# Output of a DFT surrogate for known or invented materials (not first-principles results)

With ML-r2SCAN meta-GGA, we obtain for the (101) surface of InSnO2F (P4mm) a surface energy of 0.55 J/m2.
Calculations on the (112) facet of tetragonal lithium tetraborate (I4₁cd, #110) with ML-r2SCAN meta-GGA yield an ionization energy of 6.30 eV.
With an ML model of the study of a defect (r2SCAN+rVV10, against HSE06's band edges, with one trapped carrier's self-interaction removed), we obtain for Ga on Si's site in SiS2 (P21/c) (remark: further charges may be stable) a defect's formation energy in mid-gap, under the growth that favours it of 0.32 eV.
With ML-r2SCAN meta-GGA, we obtain for tetragonal LaAg₃Se₄ (I4̄2m, #121) a mean linear thermal expansion at 300 K of 11.4 ppm/K.
With ML-r2SCAN meta-GGA, we obtain for orthorhombic ZnCu₃Sr₄ (Pmm2, #25) a bulk modulus of 28.1 GPa.
Calculations on the indium arsenide/Al₀.₃₇₅In₀.₆₂₅As heterojunction, pseudomorphic on InP(001) with ML-HSE06 with spin–orbit coupling (remark: this method failed a lab check) yield an electron barrier from the first layer into the second of 0.53 eV.
With ML-r2SCAN meta-GGA, we obtain for the (110) surface of Fe2CoAl2B2 (Cmmm) a work function of 4.63 eV.
Calculations on zirconium(0001) on tantalum pentoxide (110) with ML-r2SCAN+rVV10 with HSE06 band edges yield an electron barrier of 0.63 eV.
With ML-r2SCAN meta-GGA, we obtain for Cu3Ge3Te2Se5S (R-3) a bulk modulus of 32.3 GPa.
Calculations on Ni at the Si position in orthorhombic silicon diselenide (Ibam, #72) with an ML model of the study of a defect (r2SCAN+rVV10, against HSE06's band edges) (remark: further charges may be stable) yield a defect's formation energy in mid-gap, under the growth that favours it of 1.59 eV.
With ML-r2SCAN meta-GGA, we obtain for rhombohedral Al₂Zn₂Cu₃ (R3̄m, #166) a bulk modulus of 119 GPa.
Calculations on the (010) facet of monoclinic Sc₆NS₂ (P2₁/c, #14) with ML-r2SCAN meta-GGA yield an adsorption energy of S by r2SCAN of -3.88 eV.
With ML-r2SCAN+rVV10, we obtain for Im-3m Fe(100) on P63/mmc WSe2(0001) (remark: this method failed a lab check) a work of separation of 0.93 J/m².
Calculations on triclinic Co₈AlNb₉ (P1̄, #2) with ML-r2SCAN meta-GGA yield a bulk modulus of 190 GPa.
Calculations on a neutral Co vacancy in Ca2La2Y2Al9Co5 (I4/mmm) (Co-rich) with ML-r2SCAN meta-GGA yield a defect formation energy of 0.89 eV.
Calculations on BaInSbS4 (P21/m) with ML-r2SCAN+rVV10 yield a shear modulus of 11.5 GPa.
Calculations on indium(101)/Ca₃BiN(100) with ML-r2SCAN+rVV10 (remark: this method failed a lab check) yield a work of separation of 1.12 J/m².
With ML-r2SCAN meta-GGA, we obtain for RbBiW2O8 (I-4m2) a mean electron mass of 1.33 m_e.
Calculations on PdPt7Bi2As2 (I4/mmm) with ML-r2SCAN meta-GGA yield a plasma frequency of 4.38 eV.
With ML-r2SCAN meta-GGA, we obtain for the (022̄1) facet of rhombohedral V₃Pt₂Zr (R3m, #160) a surface energy of 2.30 J/m2.
With ML-r2SCAN+rVV10, we obtain for a-Si0.84B0.11Ca0.05O1.9 (remark: a learned potential made the glass) a Young's modulus of 60 GPa.
Calculations on monoclinic Mo₂TbNa₃O₆ (C2/m, #12) with ML-r2SCAN+U yield a shear modulus of 59 GPa.
With an ML model of a dielectric-dependent hybrid with spin–orbit coupling, we obtain for β-Al0.25In0.5Ga1.25O3/β-Al1.5In0.5O3 on β-Ga2O3(−201) (remark: this method failed a lab check) an electron barrier from the first layer into the second of 1.04 eV.
With ML-r2SCAN meta-GGA, we obtain for the zinc/amorphous hafnium silicate interface (remark: a learned potential made the glass) a unrelaxed work of separation of 0.46 J/m².
Calculations on a-Si₃₁As₃₉Se₃₀ (at.%) with ML-r2SCAN with HSE06's shift (remark: a learned potential made the glass; this method failed a lab check) yield a predicted Tauc gap of 1.60 eV.
With ML-r2SCAN with HSE06 band edges, we obtain for W on Nb's site in Ba2TlNbO6 (I4/m) (remark: further charges may be stable) a transition level above valence band (0/-1) of 3.51 eV.
Calculations on monoclinic Mg₂SiGa₂V₃Se₁₉P₄HF (Pm, #6) with ML-r2SCAN+U yield a shear modulus of 12.9 GPa.
Calculations on the (11-20) surface of BaSrPtAl (R3m) with ML-r2SCAN meta-GGA yield an adsorption energy of H by r2SCAN of -0.63 eV.
Calculations on the germanium/Ge₀.₆₂₅Si₀.₃₇₅ heterojunction, pseudomorphic on GaAs(001) with ML-HSE06 with spin–orbit coupling (remark: this method failed a lab check) yield an electron barrier from the first layer into the second of -0.14 eV.
Calculations on GaAs0.625Sb0.375/In0.0625Al0.3125Ga0.625As on GaAs0.25P0.75(001) with ML-HSE06 with spin–orbit coupling (remark: this method failed a lab check) yield an electron barrier from the first layer into the second of 0.12 eV.
Calculations on monoclinic bismuth niobate (P2/c, #13) with ML-r2SCAN meta-GGA yield a mean linear thermal expansion at 300 K of 7.0 ppm/K.
Calculations on a Mg-site vacancy in chalcopyrite SnMgP₂ (in the growth that favours it most) with ML-r2SCAN with HSE06 band edges (remark: further charges may be stable) yield a formation energy with Fermi level in mid gap of 2.46 eV.